# Values estimated by a neural network for real and hypothetical materials (not simulated directly)

## Pt6Pd9Ag6Ca5 (Cmmm, No. 65), (010) facet
an ML model of the study of adsorption in HSE06+D4 (starting from r2SCAN's structures) results
Cl* adsorption energy ΔE_ads (hybrid DFT, HSE06+D4): -1.83 eV

## Pd5Ca6 (C2/m, No. 12), (20-1) facet
ML-RPBE results
RPBE-calculated hydrogen adsorption energy ΔE_H*: -0.38 eV

## Ni2Sc6Ge (Cm, No. 8), (101) facet
an ML model of the study of adsorption in HSE06 (starting from r2SCAN+rVV10's structures) results
HSE06 adsorption energy of O: -3.54 eV

## Cu4GaTiCaSi3 (Cmmm, No. 65), (311) facet
an ML model of the study of adsorption in HSE06+D4 (starting from r2SCAN's structures) results
O* adsorption energy ΔE_ads (hybrid DFT, HSE06+D4): -1.68 eV

## chalcopyrite SnBeP2, (110) facet
an ML model of the study of adsorption in HSE06 (starting from r2SCAN's structures) results
HSE06 adsorption energy of H: -0.68 eV

## NiLaBa4O6 (I4/mmm, No. 139), (103) facet
ML-BEEF-vdW, on RPBE's structures results
ΔE_CO* (BEEF-vdW): -1.11 eV

## Ba2RhSn (R3m), (0001) surface
ML-DFT-r2SCAN results
NH3 adsorption energy (r2SCAN): -0.61 eV

## Rh3Ti5 (P6_3/mcm, No. 193), (0001) facet
ML-RPBE results
RPBE-calculated carbon adsorption energy ΔE_C*: 1.17 eV

## LiHgSe (C2/m, No. 12), (100) facet
ML-RPBE results
OOH adsorption energy (RPBE): 4.20 eV

## Al5ZnNi6 (P-6m2, No. 187), (0001) facet
an ML model of the study of adsorption in HSE06 (starting from r2SCAN's structures) results
HSE06 adsorption energy of CO: -1.57 eV

## Zn8Co4Hf (I4/mmm, No. 139), (116) facet
ML-RPBE results
RPBE-calculated hydrogen adsorption energy ΔE_H*: -0.48 eV

## CuZnSb (F-43m, No. 216), (110) facet
ML-RPBE results
RPBE-calculated oxygen adsorption energy ΔE_O*: 0.69 eV

## V7Ga4Si2B6 (P-6m2), (10-10) surface
ML-RPBE results
RPBE-calculated sulfur adsorption energy ΔE_S*: -1.92 eV

## Zr2SiN4 (R3m), (02-21) surface
ML-RPBE results
RPBE-calculated nitrogen adsorption energy ΔE_N*: 0.60 eV

## AlPd2 (Pnma, No. 62), (112) facet
ML-DFT-r2SCAN results
COOH adsorption energy (r2SCAN): -1.34 eV

## SnInSb (Imm2, No. 44), (110) facet
ML-RPBE results
RPBE-calculated hydrogen adsorption energy ΔE_H*: 0.34 eV